{"compound": "monoclinic IrPtSnSiSb", "space_group": "P21, monoclinic", "method": "ML-r2SCAN+rVV10", "ρ × λ (worst axis) [×10⁻¹⁶ Ω m²]": 34.8}
{"compound": "orthorhombic Sr12Al8Zn8Ag3", "space_group": "Immm, orthorhombic", "method": "ML-r²SCAN", "optical dielectric constant (imaginary part, 633 nm)": 17.6}